Surrogate-model predictions.

ML-r2SCAN gives Ti4CoTe4Ir3Pt2 (P-3m1) a formation energy of -0.67 eV/atom. ML-vdW-DF3-opt2 predicts that orthorhombic AgBr2Cs (Cmcm, No. 63) has a formation energy of -1.10 eV/atom. ML-r²SCAN+rVV10 predicts that hexagonal Bi2Sc3Te (P-62m, No. 189) has a formation energy of -1.02 eV/atom. ML-r²SCAN+rVV10 predicts that monoclinic Br6GdK3 (C2, No. 5) has a formation energy of -2.05 eV/atom.